Surrogate-model predictions

ML-r2SCAN+rVV10 gives a cubic La(100)/LiCl(100) stack (remark: this method failed a lab check: work of separation) a work of separation (WoS) of 0.5 J/m2.
ML-r2SCAN+rVV10 predicts that Cmcm CrB(111) on Fm-3m ZrN(100) has a work of separation (WoS) of 2.8 J/m2.
ML-r2SCAN+rVV10 predicts that a TaN(10-10) [P-6m2]/NiS(11-20) stack has a work of separation (WoS) of 0.9 J/m2.
ML-r2SCAN+rVV10 gives a Ta(110)/AgGaTe2(110) stack (remark: this method failed a lab check: work of separation) a work of separation (WoS) of 2.4 J/m2.
ML-r2SCAN+rVV10 gives a Pt(111)/RuGa2(010) stack (remark: this method failed a lab check: work of separation) a work of separation (WoS) of 3.9 J/m2.
ML-r2SCAN+rVV10 gives Pnma Pd3B(010) on F-43m GaAs(110) (remark: this method failed a lab check: work of separation) a work of separation (WoS) of 1.7 J/m2.
ML-r2SCAN+rVV10 gives a BAs(110)/Ar(100) stack a work of separation (WoS) of 0.1 J/m2.
ML-r2SCAN+rVV10 gives Pnma Cr3C2(001) on I4/mmm SrGa4(101) a work of separation (WoS) of 3 J/m2.
ML-r2SCAN+rVV10 gives the Ga(010)/KTaO3(110) interface (remark: this method failed a lab check: a work of adhesion's change between two substrates) an interfacial cleavage energy of 0.8 J/m2.
ML-r2SCAN+rVV10 gives a Ti(10-10)/NiGe(001) stack a work of separation (WoS) of 4.2 J/m2.
ML-r2SCAN+rVV10 predicts that a BaMoO3(111)/SrGeTeO6(0001) stack (remark: this method failed a lab check: work of separation) has a work of separation (WoS) of 1.5 J/m2.
ML-r2SCAN+rVV10 predicts that Rh(111) on B-ended MoB2(0001) (rhombohedral MoB2 structure) (remark: this method has passed no lab check, and failed one on pairs that react) has an interfacial cleavage energy of 4.8 J/m2.
ML-r2SCAN+rVV10 predicts that a TbMg(100)/HoTl(110) stack has a work of separation (WoS) of 2.3 J/m2.
ML-r2SCAN+rVV10 gives a LuIr2(111)/CoSi(111) stack a work of separation (WoS) of 4 J/m2.
ML-r2SCAN+rVV10 predicts that a SrRuO3(100)/B6As(10-11) stack (remark: this method failed a lab check: work of separation) has a work of separation (WoS) of 2.3 J/m2.
ML-r2SCAN+rVV10 gives a PrCd(100)/Au(100) stack a work of separation (WoS) of 3 J/m2.
ML-r2SCAN+rVV10 gives the Tl(0001)/BaO-terminated BaSnO3(001) interface (remark: this method failed a lab check: a work of adhesion's change between two substrates) an interfacial cleavage energy of 0.6 J/m2.
ML-r2SCAN+rVV10 gives a CoAl(100)/BaMoO4(001) stack (remark: this method failed a lab check: work of separation) a work of separation (WoS) of 1.8 J/m2.
ML-r2SCAN+rVV10 gives a Nb2Se3(10-1)/BaSnO3(110) stack (remark: this method failed a lab check: work of separation) a work of separation (WoS) of 0.9 J/m2.
ML-r2SCAN+rVV10 gives a Ho(0001)/bcc W(110) stack a work of separation (WoS) of 3.7 J/m2.
ML-r2SCAN+rVV10 gives a LaRh(010)/hexagonal ZnS(10-10) stack (remark: this method failed a lab check: work of separation) a work of separation (WoS) of 1.4 J/m2.
ML-r2SCAN+rVV10 gives a HfTe3(001)/ZrGe2(021) stack a work of separation (WoS) of 0.7 J/m2.
ML-r2SCAN+rVV10 gives a GaAs(110)/VFeSb(110) stack a work of separation (WoS) of 2.5 J/m2.
ML-r2SCAN+rVV10 predicts that Pm-3m YB6(110) on I4/mcm V5Si3(110) has a work of separation (WoS) of 4.3 J/m2.
ML-r2SCAN+rVV10 gives a CdF2(110)/LiTaO3(11-20) stack a work of separation (WoS) of 1.6 J/m2.
ML-r2SCAN+rVV10 predicts that a ScGe2(021)/Al(100) stack has a work of separation (WoS) of 1.8 J/m2.
ML-r2SCAN+rVV10 gives a TmAu(110)/LiCl(100) stack (remark: this method failed a lab check: work of separation) a work of separation (WoS) of 0.5 J/m2.
ML-r2SCAN+rVV10 predicts that the Pd(111)/rock salt-structured TaN(001) interface (remark: this method has passed no lab check, and failed one on pairs that react) has an interfacial cleavage energy of 3.8 J/m2.
ML-r2SCAN+rVV10 gives Fm-3m SrCl2(110) on Aea2 Si2CN4(100) a work of separation (WoS) of 0.8 J/m2.
ML-r2SCAN+rVV10 predicts that F-43m TaRuSb(100) on I4/mmm Sr2ZnN2(001) has a work of separation (WoS) of 1.3 J/m2.
ML-r2SCAN+rVV10 predicts that a Cu(110)/LaSe(100) stack has a work of separation (WoS) of 1.6 J/m2.
ML-r2SCAN+rVV10 gives an In4Se3(010)/NaBr(110) stack a work of separation (WoS) of 0.3 J/m2.